Values estimated by a neural network for real and hypothetical materials:

[ML-HSE06] AsSi [C2/m], C_As defect (remark: further charges may be stable): E(−1/0) - E_VBM = 0.3 eV
[ML-r2SCAN] BIn3P4 [P-43m], (100) face, from the bulk band edges: ionization potential (IP) = 4.9 eV